Task: estimate the ML-r2SCAN+U result for Al2 Ge1 Ni1 O6 (#33).
Answer: estimated band gap 3.7 eV

Task: estimate the ML-DFT-r2SCAN result for Lu3NbO7 (Cmcm).
Answer: estimated band gap 3.0 eV

Q: What does ML-DFT-r2SCAN give for Ge4 Lu2 V3 (#194)?
A: The estimated band gap is 0.0 eV.

Task: estimate the ML-r2SCAN+U result for F2 Fe1 Mg1 O8 P2 Zn1 (#14).
Answer: estimated band gap 0.8 eV

Task: estimate the ML-DFT-r2SCAN result for Hf1 N8 Ta1 Zr7 (#139).
Answer: estimated band gap 0.0 eV

Task: estimate the ML-DFT-r2SCAN result for Ni2 Pd1 Si1 (#194).
Answer: estimated band gap 0.0 eV

Task: estimate the ML-DFT-r2SCAN result for Ba3 Si7 Zn2 (#10).
Answer: estimated band gap 0.0 eV

Task: estimate the ML-r2SCAN+U result for Ag3 Mn2 Na1 O6 (#12).
Answer: estimated band gap 1.1 eV